Calculated results with some random noise added

{"compound": "CoSi2", "space_group": "Fm-3m", "system": "Al migration by the vacancy mechanism, fluorite-type, on Co's site, paired with a vacancy of Co", "method": "approximate r2SCAN meta-GGA", "migration barrier (in all three dimensions) [eV]": 3.24}
{"compound": "Al2O3", "space_group": "R-3c", "system": "In migration by the interstitial mechanism, corundum, charge +1", "method": "approximate r2SCAN meta-GGA", "migration barrier (along [0 0 1]) [eV]": 1.49}